All values below are estimates from a machine-learned model of what the named method would give, not calculations or measurements. Some random noise has been added.

[ML-r2SCAN+rVV10] The work of adhesion (energy per area to part the interface into relaxed surfaces, leaving the impurity where the energy is lower) for a film of Cu3Au (111) on VB (101) (CrB structure) with B at 0.42 monolayer coverage at the interface (remark: this method has passed no lab check, and failed one on pairs that react) is 3.26 J/m2.
The entry for the Bi (0001)/Ta-terminated TaB2 (0001) (aluminium diboride structure) interface after the addition of S impurities at 1.1e15 cm⁻² (remark: this method has passed no lab check, and failed one on pairs that react) records the ML-r2SCAN+rVV10 relaxed work of adhesion as about 0.4 J/m2.
In the case of a single F interstitial at an interface site in the YC2/Si (110) stack (remark: an idealized interface), the segregation energy (final minus initial energy as the dopant leaves the semiconductor interior for the best interface site) from ML-DFT (r2SCAN) is -2.44 eV.
For a system consisting of a film of AgMg (110) on ZnTiO3 (0001) (ilmenite structure) with S at a dose of 4.5e14 cm^-2 at the interface (remark: this method failed a lab check: a work of adhesion's change between two substrates), the ML-r2SCAN+rVV10 work of separation (relaxed, with the impurity staying on whichever surface gives the lower energy) is 1.50 J/m2.
The ML-hybrid DFT (HSE06) value of the E_bind (positive = bound) for neutral pair from neutral constituents for the nickel–gold complex (Ni(Ge)–Au(Ge)) in germanium is about 0.2 eV.
ML-hybrid DFT (HSE06) pairing energy (positive if bound) for neutral pair from neutral constituents for Ga on a lattice site complexed with Nb on a lattice site in Si: 1.0 eV.
The ML-hybrid DFT (HSE06) functional places the pairing energy (isolated defects minus complex) for neutral pair from neutral constituents for N on O's site next to interstitial C in hexagonal La2O3 (P-3m1) at about 3.14 eV.
Result for an interstitial Ti atom at an interface site in the Ru/Si (110) stack (remark: an idealized interface), ML-DFT (r2SCAN) level, segregation energy per dopant atom: -1.7 eV.
Method: ML-hybrid DFT (HSE06); property: E_b for neutral pair from neutral constituents (isolated defects minus complex); structure: the complex formed by an interstitial C atom and Re on a lattice site (C_i–Re_Ge) in diamond-cubic Ge (Fd-3m); value: 2.5 eV.
The table lists the ML-DFT (r2SCAN) interfacial dopant segregation energy for the K/SiGe (110) interface with an interstitial C atom (remark: an idealized interface) as about -2.10 eV.
If you need the E_bind for neutral defects (> 0 is attractive) for the complex formed by Na replacing Zn and Zr replacing Zn in cubic zinc(II) sulfide, ML-hybrid DFT (HSE06) gives 3.49 eV.
For the binding energy of the complex (positive if bound) for neutral pair from neutral constituents of the Sb(Si)–Ca(Si) pair in silicon, ML-hybrid DFT (HSE06) yields 2.1 eV.
With ML-DFT (r2SCAN), the relaxed adhesion energy (work per area to split the interface, minimized over which surface keeps the impurity) for the Ni (111)/RuO2 (100) (rutile structure) boundary decorated with F impurities at 7.2e14 cm⁻² (remark: not checked against measurements) is 1.90 J/m2.
In ML-hybrid DFT (HSE06), the binding energy (positive if they attract) (between neutral defects) associated with lanthanum at a substitutional site adjacent to tin at a substitutional site in Ge is about 0.64 eV.
For a bismuth atom occupying a silicon lattice site adjacent to a bromine atom occupying a silicon lattice site (Bi(Si)–Br(Si)) in zinc-blende Si0.5Ge0.5 (long-range-ordered alloy), the ML-hybrid DFT (HSE06) association energy (neutral pair from neutral constituents, isolated defects minus complex) is about 0.3 eV.
With exchange and correlation described by ML-hybrid DFT (HSE06), the E_bind for neutral pair from neutral constituents (positive means attraction) for the complex formed by tungsten in an interstitial position and tantalum in an interstitial position in boron nitride (F-43m, #216) is about 4.0 eV.
The predicted pairing energy (isolated defects minus complex) for neutral defects for an interstitial O atom neighboring an interstitial W atom in diamond-cubic Ge, using ML-hybrid DFT (HSE06), is 0.7 eV.
